Machine-learning estimates, not calculations

C2/c Pd5B2 (100)/Pnma NiGe (001) by estimated r2SCAN+rVV10 -> ideal work of separation (W_sep) 3.07 J/m²
P-4m2 InGaAs2(001) [zincblende (100)] on C2/m AlNbO4(001) by estimated r2SCAN+rVV10 -> ideal work of separation (W_sep) 0.49 J/m²
P2_13 PtAl (111)/Fm-3m NiSi2 (111) by estimated r2SCAN+rVV10 -> ideal work of separation (W_sep) 3.52 J/m²
I-42d ZnGeP2 (100)/Fm-3m KF (100) by estimated r2SCAN+rVV10 -> ideal work of separation (W_sep) 0.23 J/m²
Fm-3m VN (100)/I-42m Cu2ZnSiTe4 (001) by estimated r2SCAN+rVV10 (remark: this method failed a lab check: work of separation) -> ideal work of separation (W_sep) 1.02 J/m²
Fm-3m TbTe (100)/Pnnm In4Te3 (010) by estimated r2SCAN+rVV10 (remark: this method failed a lab check: work of separation) -> ideal work of separation (W_sep) 0.48 J/m²
R-3m RbErS2 (0001)/I222 Ag2BaSnSe4 (010) by estimated r2SCAN+rVV10 -> ideal work of separation (W_sep) 0.33 J/m²
P31c Si3N4(10-10) on Pm-3m KMgH3(110) by estimated r2SCAN+rVV10 -> ideal work of separation (W_sep) 2.5 J/m²